Estimated by a model fitted to DFT

crystal  symmetry  system  functional  remark  result
4H-SiC  -  P substituting for Si next to a vacancy on the Si sublattice  ML-estimated HSE06  shallow levels aren't counted  transition level below conduction band (0/-1) 1.29 eV
alpha-Al2O3  R-3c  interstitial Fe paired with one La atom in place of a host Al atom at nearest-neighbour distance  surrogate HSE06  shallow levels aren't counted  -1/-2 charge-state transition energy above the VBM 8.01 eV
zircon, ZrSiO4  -  vacancy-assisted I on O sites (with V_O) with charge +1  ML-r2SCAN  -  migration energy 4.15 eV
rutile TiO2  -  complex of Be replacing a Ti atom and Mn in place of one Ti atom  surrogate HSE06  shallow levels aren't counted  -2/-3 transition level relative to the CBM (downward) 1.45 eV
GeO2  P3121  Mo migration by the interstitial mechanism, α-quartz, charge +2  ML-predicted r2SCAN  -  hopping barrier for long-range diffusion 1.12 eV
monoclinic HfO2  -  complex of La at a Hf site and Te on the O site  surrogate HSE06  -  pair binding energy at total charge +3 1.62 eV
2H-MoS2  -  barium at a molybdenum site next to fluorine at a sulfur site  ML-estimated HSE06  shallow levels aren't counted  (+1/0) level measured from the valence band maximum 0.12 eV
β-Ga2O3  -  Fe on Ga's site next to Fe on Ga's site  surrogate HSE06  shallow levels aren't counted  thermodynamic charge transition level (+1/0) from the valence band 0.67 eV
ZnO  P63mc  Se_O with a neighbouring V_O in charge state 0, wurtzite  surrogate HSE06  -  migration barrier 2.95 eV
α-quartz SiO2  P3221  O interstitial with Mg occupying one Si site as its nearest neighbour  ML-predicted HSE06  shallow levels aren't counted  ε(-1/-2) above the valence band maximum 4.4 eV
crystalline InGaZnO4, with Ga and Zn ordered in rows  -  Ba at a site normally held by Zn with one N atom in an interstitial position as its nearest neighbour  surrogate HSE06  shallow levels aren't counted  energy of the 0/-1 transition above the valence band top 2.15 eV
GaP  -  Si on P moving with a neighbouring V_P [0], zinc-blende  ML-predicted HSE06  -  kinetic barrier to long-range diffusion 2.82 eV
monoclinic ZrO2  -  single Zr vacancy paired with a single Na atom replacing Zr at nearest-neighbour distance  surrogate HSE06  -  binding energy evaluated at mid-gap -1.08 eV
wurtzite GaN  -  nearest-neighbor pair of a Sn_Ga substitution and substitutional Na on the Ga sublattice  ML-predicted HSE06  -  binding energy for Na_Ga(-1) + Sn_Ga(+1) → Na_Ga–Sn_Ga(0) 0.6 eV
rock-salt MgO  -  complex of Mn on the Mg sublattice and Fe on the Mg sublattice at nearest-neighbour separation  ML-HSE06  shallow levels aren't counted  +3/+2 level relative to the VBM 1.07 eV
zinc-blende SiGe  -  silver substituting for silicon next to boron on the silicon site, an ordered alloy  ML-HSE06  shallow levels aren't counted  position of the 0/-1 level above the VBM 0.23 eV
zinc-blende GaAs  F-43m  nearest-neighbor pair of substitutional Si on the As sublattice and P in place of one As atom  ML-HSE06  -  pair binding energy (P_As(0) + Si_As(-1) → P_As–Si_As(-1)) 0.02 eV
AlN  P63mc  Na on Al moving with a neighbouring V_Al, q = -5, wurtzite  estimated r2SCAN  -  kinetic barrier to long-range diffusion 2.53 eV
rutile SnO2  -  Na_Sn-Nb_Sn complex  ML-predicted HSE06  -  binding energy (positive if they attract) (Na_Sn(-1) + Nb_Sn(+1) → Na_Sn–Nb_Sn(0)) 1.21 eV
diamond  -  Pd on C's site next to interstitial Cl  ML-predicted HSE06  -  binding energy (positive if they attract) (Pd_C(0) + Cl_i(+1) → Pd_C–Cl_i(+1)) 2.37 eV
Hf0.5Zr0.5O2 in hafnia's polar orthorhombic form, with Hf and Zr in alternate (001) planes  -  nearest-neighbour pair of As at a site normally held by O and the Ta-on-Hf substitution  ML-estimated HSE06  -  binding energy when E_F lies at mid-gap 0.71 eV
zircon-type HfSiO4  -  Na at an interstitial site as a nearest neighbour of substitutional Lu on the Hf site  surrogate HSE06  shallow levels aren't counted  thermodynamic +1/0 level above the valence band 0.03 eV
Si3N4  P63/m  Ag interstitial, q = +2, β-phase  ML-predicted r2SCAN  -  migration barrier 0.14 eV
tetragonal SrTiO3  -  Mg_Ti-Mn_i complex  surrogate HSE06  shallow levels aren't counted  thermodynamic charge transition level (-1/-2) from the valence band 2.84 eV